Estimates, from a fitted model

# ML-estimated heat conductivity [W/(cm K)]; ML-estimated characteristic Debye temperature [kelvins]; ML-estimated melting point [K]; ML-estimated bulk modulus [GPa]; ML-estimated volume per atom [Å³]
DyTlS2 is 0.0130 209 1592 48.9 26
K7Re3H28 is 0.0207 265 639 16.4 12.5
VTi<sub>2</sub>P<sub>5</sub> is 0.071 613 1602 146 14.4
K<sub>4</sub>CaAs<sub>2</sub> is 0.0106 207 1043 18.9 36
Ca<sub>7</sub>Si<sub>16</sub>N<sub>26</sub> is 0.110 769 1968 168 11.6
Rb<sub>2</sub>As<sub>7</sub>Pt<sub>12</sub> is 0.091 195 1321 130 18.1
WRb<sub>3</sub>AsO<sub>7</sub> is 0.0100 234 1106 35.5 17.8
EuVS2O8 is 0.0282 358 993 51 12.7
HgNiFe<sub>2</sub>O<sub>5</sub> is 0.0427 364 1446 153 11.3
SmMgPt4 is 0.134 262 2012 168 17.6
BaGd<sub>2</sub>O<sub>4</sub> is 0.0176 345 2295 106 16.2
NiCuS<sub>2</sub> is 0.074 303 1116 90 16.1
GdCl<sub>3</sub>O<sub>12</sub> is 0.0241 296 534 37.5 13.4
Y<sub>3</sub>LaO<sub>6</sub> is 0.0441 443 2511 140 15.5
Ca2MgF6 is 0.0479 492 1427 81 12.7
HNdO<sub>2</sub> is 0.0306 362 1533 94 12.2